Surrogate-model predictions for materials that may not exist (not calculations)

an ML model of a dielectric-dependent hybrid + spin-orbit coupling run on Ba0.5Sr0.5TiO3/Sr0.5Pb0.5SnO3 interface, coherently strained to (001)-oriented CaZrO3 (remark: this method failed a lab check) finished: hole barrier from the first layer into the second = -0.14 eV
ML-HSE06 run on InSb (indium(III) antimonide) (F-43m, no. 216), Mn_{In} defect (remark: further charges may be stable) finished: transition level above valence band (+1/0) = 0.01 eV
ML-DD-RSH-CAM with spin-orbit coupling run on AgCdBSe3 (Cc, no. 9) finished: predicted band gap = 2.28 eV
ML-r2SCAN+rVV10 with HSE06 band edges run on cubic HgF2(111) on hexagonal WS2(0001) finished: valence offset (film less substrate) = -2.48 eV
ML-HSE06 run on CdY2Te4 (Pnma) finished: predicted band gap = 1.78 eV
ML-r2SCAN run on SiO2-P2O5-B2O3 glass (molar ratio 67.5:23.2:9.3) (remark: a learned potential made the glass) finished: static dielectric constant = 4.15
ML-PBEsol run on AgAu4Zn2 (I4/mmm) finished: phonon-limited resistivity at 300 K = 8.3 μΩ cm
ML-r2SCAN run on Ag2BeSnSe4 (I-42m, no. 121), neutral V_{Ag} defect, Ag-rich conditions finished: formation energy = 0.33 eV
ML-r2SCAN+rVV10 run on Li2Cd2SnHg2S7 (P-1, no. 2) finished: bulk modulus = 44.2 GPa
ML-r2SCAN+rVV10 run on tetragonal MnGa(001)/orthorhombic RbO(001) (remark: this method failed a lab check) finished: work of separation = 0.41 J/m²
ML-r2SCAN+rVV10 run on Ag3As (silver arsenide) (P6_3cm, no. 185), (11-21) face finished: surface energy = 0.87 J/m2
ML-r2SCAN run on AgSF5 (Cc, no. 9) finished: hole mass = 6.9 m_e
ML-r2SCAN+rVV10 run on Au(001) in contact with C40-structured NbSi2(0001) (remark: this method failed a lab check) finished: work of separation = 2.83 J/m²
ML-HSE06 run on Li2Ag2Zn2SnSiO8 (P-4, no. 81) finished: formation energy = -1.63 eV/atom
ML-r2SCAN run on Co7Ge (C2/m, no. 12) finished: formation energy = 0.01 eV/atom
ML-r2SCAN+rVV10 run on Zn3Sb2P4 (P2, no. 3), temperature: 300 K finished: isotopically pure lattice thermal conductivity = 6.9 W/(m K)
ML-r2SCAN run on Tl2Ag2GeS4 (C222, no. 21), temperature: 300 finished: mean lattice thermal conductivity with one isotope of each element at 300 K by the Boltzmann equation in r2SCAN = 0.303 W/(m K)
ML-r2SCAN+rVV10 run on Na4ScIn3S8 (R-3m, no. 166), (21-37) face, from the bulk band edges finished: ionization energy = 5.69 eV
ML-r2SCAN+rVV10 run on TiN(001) in contact with scheelite-structured BaWO4(001) (remark: this method failed a lab check) finished: work of separation = 0.73 J/m²
ML-r2SCAN run on Os3Lu on amorphous HfSiO4 (remark: a learned potential made the glass; this method failed a lab check) finished: effective work function = 3.97 eV
ML-r2SCAN+rVV10 run on cubic NbO(100)/orthorhombic Ag2GeO3(001) (remark: this method failed a lab check) finished: work of separation = 3.73 J/m²
ML-HSE06 run on Mg2BiRuO6 (C2/m, no. 12) finished: predicted band gap = 1.80 eV
ML-r2SCAN+rVV10 with HSE06 band edges run on single-layer BiOI/Re(0001) (remark: this method failed a lab check) finished: electron barrier = -0.63 eV
ML-r2SCAN+rVV10 run on amorphous Zn73Ge12W10As5 oxide (remark: a learned potential made the glass) finished: Young's modulus = 79 GPa